# A fitted model's guesses for materials that may not exist

At the ML-r²SCAN level, intermetallic Mg3Ti12Ag in Pnma, No. 62 shows an atomization energy per atom of 3.93 eV/atom.